crystalline Ta3TiN4/zirconia gate stack, with 2 O/nm² at the interface by ML-DFT (r2SCAN) (remark: a learned potential made the glass) => work of separation W_sep without relaxation 3.81 J/m2
crystalline V3Mo/zirconia gate stack, with 7 O/nm² at the interface by ML-DFT (r2SCAN) (remark: a learned potential made the glass) => work of separation W_sep without relaxation 3.28 J/m2
Hf3Mo/hafnium silicate gate stack by ML-DFT (r2SCAN) (remark: a learned potential made the glass) => work of separation W_sep without relaxation 2.92 J/m2
Ti3Sc/hafnium silicate gate stack by ML-DFT (r2SCAN) (remark: a learned potential made the glass) => work of separation W_sep without relaxation 3.45 J/m2